These calculated values have been blurred a little, so none is exact.

Method: approximate r²SCAN; property: segregation energy from bulk Si0.25Ge0.75; structure: Sb substituting for Ge or Si at the interface of Ge grown on Si0.25Ge0.75(001) (2D concentration of 1.59×10¹⁴ atoms per cm²) (remark: the alloy is an ordered stand-in); value: 0.0 eV.
The short answer is that the approximate HSE segregation energy from bulk In0.5Ga0.5As for Sn replacing Ga or In at the interface of In0.5Ga0.5As grown on InP(001) (2D concentration of 1.43×10¹⁴ atoms per cm²) is 0.07 eV.
Evaluating the segregation energy from bulk In0.5Ga0.5P for Sc in place of Al, Ga or In at the interface of In0.5Al0.5P on In0.5Ga0.5P(001) (1.55×10¹⁴ per cm²) with approximate HSE gives 0.03 eV.
Within the approximate HSE approximation, the E(impurity at interface) − E(impurity in bulk Ge) for the Si0.5Ge0.5/Ge(001) interface containing Cl interstitials (2D concentration of 1.55×10¹⁴ atoms per cm²) (remark: the alloy is an ordered stand-in) takes the value about -0.22 eV.
With exchange and correlation described by approximate HSE, the segregation energy from bulk InP for Se replacing As or P at the interface of In0.5Al0.5As grown on InP(001) (2D concentration of 1.43×10¹⁴ atoms per cm²) is about 0.0 eV.
Q: What is the approximate HSE segregation energy from bulk In0.5Al0.5As for Zn substituting for Al, Ga or In at the In0.5Al0.5As/In0.5Ga0.5As(001) interface (2D concentration of 1.44×10¹⁴ atoms per cm²)? A: -0.08 eV.
